According to ML-r2SCAN+rVV10, AlNS (C2/m) has an energy of formation of -0.9 eV/atom.
At the ML-HSE06+D3 level, Ni4(OH)O3Cl (Pmn21) shows an energy of formation of -1.2 eV/atom.
According to ML-r2SCAN, HfTiInC (P6_3mc) has an energy of formation of -0.8 eV/atom.
According to ML-r2SCAN, CuBi2Pt12Pb2Au6 (I-4m2) has an energy of formation of -0.1 eV/atom.
According to ML-r2SCAN, AuGeF6 (I4/mmm) has an energy of formation of -1.9 eV/atom.
At the ML-r2SCAN+U level, NiMn2(PO4)2 (P2_1/c) shows an energy of formation of -2.3 eV/atom.
At the ML-r2SCAN level, Ag2Ca2ZrS5 (Amm2) shows an energy of formation of -1.5 eV/atom.
According to ML-r2SCAN, Ca2Fe3P (Pmm2) has an energy of formation of -0.2 eV/atom.
According to ML-HSEsol, BaSr4Mg8Hg3O16 (P21) has an energy of formation of -2.3 eV/atom.
At the ML-r2SCAN level, Rb2PrZr(PO4)3 (P213) shows an energy of formation of -2.9 eV/atom.
According to ML-HSEsol, Li2TiN2 (Pmma) has an energy of formation of -1.2 eV/atom.
According to ML-r2SCAN, Y2MgHPd6W (P2/m) has an energy of formation of -0.6 eV/atom.
According to ML-r2SCAN, YZrC (R3m) has an energy of formation of -0.6 eV/atom.
According to ML-r2SCAN+rVV10, SrInSnBi4 (Cmcm) has an energy of formation of -0.2 eV/atom.
According to ML-r2SCAN, RbBaAu3 (Cmcm) has an energy of formation of -0.6 eV/atom.
At the ML-r2SCAN+rVV10 level, Zn3CdHgTe5 (Amm2) shows an energy of formation of -0.4 eV/atom.